compound, symmetry, case, theory, result
PdRbAgS2, "P-3m1, #164", -, ML-r2SCAN+rVV10, m*_DOS (electrons) 2.21 m_e
SnK4O4, "P-1, #2", -, ML-hybrid DFT (HSE06), predicted Eg (with SOC) 3.96 eV
Ga2NbCsO6, "Pmn21, #31", -, ML-DFT (r2SCAN), polaron mass for electrons 2.88 m_e
Ag2YCa7O18 (1 0 0), "P21, #4", from the bulk band edges, ML-DFT (r2SCAN), conduction band minimum below the vacuum level 4.37 eV
ZnNiK2F6, "P4/mmm, #123", -, ML-r2SCAN shifted to the HSE06 gap, Vd 75
AuRuMo2FeSc, "R-3m, #166", -, ML-DFT (r2SCAN), L* value 82.1
RhCu4ZrS8, "Cm, #8", -, ML-DFT (r2SCAN), maximum sphere-projected spin moment 0.34 Bohr magnetons
C8H16AgF6N4O4V, "P2/c, #13", -, ML-r2SCAN+rVV10 shifted to the HSE06 gap, α_dir(589 nm) 0.0 per μm